Task: estimate the ML-r²SCAN+rVV10 with HSE06 band edges result for monolayer MoSi2N4 on TiN(100) (remark: this method failed a lab check).
Answer: n-type Schottky barrier height -0.09 eV

Task: estimate the ML-r²SCAN+rVV10 result for amorphous 47.1Ta2O5·21La2O3·31.9TiO2 (remark: a learned potential made the glass).
Answer: tensile modulus 91 GPa

Task: estimate the ML-evGW0 result for Sn4Ru3C3O20 [P21, No. 4].
Answer: predicted Eg 1.88 eV

Q: What does an ML model of a dielectric-dependent hybrid with spin–orbit coupling give for PbTiO3/Ba0.5Pb0.5SnO3 on BaHf0.75Sn0.25O3(001) (remark: this method failed a lab check)?
A: The barrier height for electrons going from PbTiO3 to Ba0.5Pb0.5SnO3 is -0.40 eV.

Task: estimate the ML-r²SCAN on a learned potential's paths result for Ra vacancy (V_Ra) diffusion in Ra5Ta4O15 [P-3m1, No. 164] (ion charge: 2, path: the easiest).
Answer: diffusion barrier 1.27 eV

Task: estimate the ML-r2SCAN result for YSiPO6 [P312, No. 149].
Answer: bulk modulus K 213 GPa

Q: What does an ML model of a dielectric-dependent hybrid with spin–orbit coupling give for the interface of β-(LuxAu1−x)2O3 (x = 0.75) with β-Al1.25In0.25Ga0.5O3 on a (001) β-In0.25Ga1.75O3 substrate (remark: this method failed a lab check)?
A: The barrier height for holes going from β-Lu1.5Au0.5O3 to β-Al1.25In0.25Ga0.5O3 is 1.02 eV.

Task: estimate the ML-r²SCAN+D3 result for amorphous As13Sb40S47 (remark: a learned potential made the glass).
Answer: predicted band gap excluding tail states 1.55 eV

Q: What does ML-r2SCAN give for a neutral B vacancy in MnB [Cmcm] (B-rich)?
A: The E_form is 2.11 eV.

Q: What does ML-r2SCAN give for the (100) surface of Sr2ScInSnO3 [P4/nmm]?
A: The specific surface energy is 0.72 J/m^2.

Task: estimate the ML-HSE06 result for ZnY2SiO6 [C2/c].
Answer: predicted Eg 5.39 eV

Q: What does ML-r2SCAN give for ZnSiGe9Te18As8 [P-4, No. 81] (at a temperature of 300 K)?
A: The lattice thermal conductivity without isotope scattering is 1.14 W m⁻¹ K⁻¹.